A machine-learned model estimated all of the following values to approximate the stated functional; they are not calculations or measurements. Some random noise has been added.

Within surrogate HSE06, the pairing energy (isolated defects minus complex) for neutral pair from neutral constituents for the Cu<sub>Ge</sub>–B<sub>i</sub> center in α-Ge comes to 2.88 eV.
Surrogate r2SCAN puts the segregation energy (negative when the best interface site is more stable than a site inside the semiconductor) for interstitial vanadium at the buried interface of MnSi (FeSi type)-covered SiGe(100) (remark: an idealized interface) at -2.4 eV.
For an overlayer of Ag(111) on SnO2(100) with 11.9 B atoms per square nanometre at the buried interface (remark: not checked against measurements), the film-substrate work of separation (including relaxation, with the impurity remaining on the surface where it is more stable) at the surrogate r2SCAN level of theory is 1.1 J/m2.
We consider the Co-Se pair (CoGa–SeN) in alpha-GaN, for which the surrogate HSE06 pair binding energy (isolated defects minus complex) for neutral defects is 1.9 eV.
According to surrogate r2SCAN, the bulk-to-interface segregation energy for an interface between Ti2N (relaxed from COD 1100031) and Ge(100) containing a substitutional Si atom (remark: an idealized interface) equals -0.2 eV.
